According to ML-r2SCAN with HSE06 band edges, a Zn antisite on the Ca site in Ca₅ZnO₆ (C2/m) (remark: further charges may be stable) has a (0/+) level relative to the valence band maximum of 0.9 eV.
According to ML-r2SCAN with HSE06 band edges, Ti at the Y position in yttrium gallium garnet (Ia-3d) (remark: further charges may be stable) has a (0/+) level relative to the valence band maximum of 3.6 eV.
At the ML-r2SCAN with HSE06 band edges level, Cr at the Cu position in SrCuScSe₃ (P2₁/m) (remark: further charges may be stable) shows a (0/+) level relative to the valence band maximum of 0.6 eV.
At the ML-r2SCAN+rVV10 with HSE06 band edges level, a missing Sc atom in NaScV₆Ge₄O₂₄ (Fm-3m) (remark: further charges may be stable) shows a (0/+) level relative to the valence band maximum of 0.7 eV.
At the ML-DD-RSH-CAM level, a missing O atom in Ca₄P₂O₇F₂ (P2₁/c) (remark: further charges may be stable) shows a (0/+) level relative to the valence band maximum of 3.7 eV.
According to ML-r2SCAN+rVV10 with HSE06 band edges, an O interstitial in magnesium oxide (P6₃mc) (remark: further charges may be stable) has a (0/+) level relative to the valence band maximum of 0.6 eV.
At the ML-r2SCAN with HSE06 band edges level, a missing Ca atom in CaBiO₃ (R3) (remark: further charges may be stable) shows a (0/+) level relative to the valence band maximum of 0.8 eV.
At the ML-DFT-HSE06 level, a missing S atom in barium hexathiohypodiphosphate (P2₁/c) (remark: further charges may be stable) shows a (0/+) level relative to the valence band maximum of 0.7 eV.
According to ML-DFT-HSE06, interstitial K in K3GaN2 (P-1) (remark: further charges may be stable) has a (0/+) level relative to the valence band maximum of 1.7 eV.
At the ML-DD-RSH-CAM level, a missing F atom in C₄H₄F₃LiO₆S (P2₁/c) (remark: further charges may be stable) shows a (0/+) level relative to the valence band maximum of 4.3 eV.
At the ML-r2SCAN with HSE06 band edges level, a Cr antisite on the Rb site in RbScCr₂O₈ (C2/m) (remark: further charges may be stable) shows a (0/+) level relative to the valence band maximum of 2.9 eV.
At the ML-r2SCAN+rVV10 with HSE06 band edges level, the Nb interstitial in selenium trioxide (Pnma) (remark: further charges may be stable) shows a (0/+) level relative to the valence band maximum of 2.9 eV.